| Compound | Space group | Theory | Interband ε_2 at 1.5 eV |
|---|---|---|---|
| monoclinic Hf5ZrN6 | C2/m | ML-r2SCAN | 1.71 |
| Ba2Au6TiAl | C2/m | ML-r2SCAN | 21.4 |